crystal; space group; case; functional; diffusion barrier [eV]
pyrochlore Sm2Zr2O7; -; vacancy-mediated samarium self-diffusion, ion charge: 3, path: the easiest; ML-r²SCAN on a learned potential's paths; 2.6
orthorhombic Zn2SnO4 (zinc tin oxide); Imma; vacancy-mediated oxygen self-diffusion, ion charge: -2, path: the easiest; ML-r²SCAN on a learned potential's paths; 1.1
hexagonal Ba3CaGaSn2Ru; P6_3mc; vacancy-mediated ruthenium self-diffusion, path: the easiest; ML-HSE06 on a learned potential's paths; 1.8
cubic YSe (yttrium selenide); Fm-3m; interstitial selenium diffusion, path: the easiest; ML-r²SCAN on a learned potential's paths; 0.3
Be6ZnSb6P8; Cmcm; Sb migration by the vacancy mechanism, charge: 3, path: the easiest; ML-r²SCAN+rVV10 on a learned potential's paths; 1.4
rhombohedral Ga9Al7O24 (gallium aluminum oxide); R3; vacancy-mediated gallium self-diffusion, ion charge: 2, path: the easiest; ML-HSE06 on a learned potential's paths; 1.5
tetragonal HfZrO4 (hafnium zirconium oxide); P-4m2; vacancy-mediated zirconium self-diffusion, ion charge: 2, path: the easiest; ML-r²SCAN on a learned potential's paths; 2.5
InSe; Pnnm; Se migration by the vacancy mechanism, charge: -2, path: the easiest; ML-r²SCAN on a learned potential's paths; 0.7
monoclinic Cs2Bi2(SeO3)3F2; Cm; vacancy-mediated cesium self-diffusion, ion charge: 1, path: the easiest; ML-r²SCAN on a learned potential's paths; 0.8
BiSbTe3; P2/m; Te migration by the interstitial mechanism, path: the easiest; ML-HSE06 on a learned potential's paths; 0.3
ZrAgMn; Pnma; Ag migration by the interstitial mechanism, path: the easiest; ML-r²SCAN on a learned potential's paths; 0.2
monoclinic Rb2K4O (rubidium potassium oxide); P2_1/m; vacancy-mediated rubidium self-diffusion, path: the easiest; ML-r²SCAN on a learned potential's paths; 0.4
tetragonal Nb3Ga2Ge13 (niobium gallium germanide); P-4; vacancy-mediated niobium self-diffusion, path: the easiest; ML-r²SCAN on a learned potential's paths; 2.9
monoclinic BaHf2O5 (barium hafnium oxide); C2; vacancy-mediated barium self-diffusion, ion charge: 2, path: the easiest; ML-r²SCAN on a learned potential's paths; 2.7
tetragonal HgZnTe2 (mercury zinc telluride); P-4m2; vacancy-mediated zinc self-diffusion, ion charge: 2, path: the easiest; ML-r²SCAN+rVV10 on a learned potential's paths; 1.3
ZrSc10B3Pd3; Fmm2; Sc migration by the vacancy mechanism, path: the easiest; ML-r²SCAN on a learned potential's paths; 0.7
tetragonal K2PtF4 (potassium platinum fluoride); P4/mmm; vacancy-mediated potassium self-diffusion, ion charge: 1, path: the easiest; ML-HSE06 on a learned potential's paths; 0.5
Cu2ZnInS4; C2/m; Cu migration by the vacancy mechanism, path: the easiest; ML-r²SCAN on a learned potential's paths; 0.9
orthorhombic Cd2(SeO3)Br2; Pccn; vacancy-mediated cadmium self-diffusion, ion charge: 2, path: the easiest; ML-r²SCAN+rVV10 on a learned potential's paths; 0.7
tetragonal Sr2Mn2OS2F2; I4/mmm; interstitial strontium diffusion, ion charge: 2, path: the easiest; ML-r²SCAN on a learned potential's paths; 0.9
Ti2Ga3Si; P-62m; Ga migration by the interstitial mechanism, path: the easiest; ML-r²SCAN on a learned potential's paths; 0.3
Al3In2B3P8; P-43m; Al migration by the interstitial mechanism, charge: 3, path: the easiest; ML-r²SCAN on a learned potential's paths; 1.4
orthorhombic Sc-Ti-Zn-In compound ScTiZn2In; Pnma; vacancy-mediated zinc self-diffusion, path: the easiest; ML-r²SCAN on a learned potential's paths; 0.7
Sr3GeO; Pm-3m; O migration by the vacancy mechanism, charge: -2, path: the easiest; ML-r²SCAN on a learned potential's paths; 3.7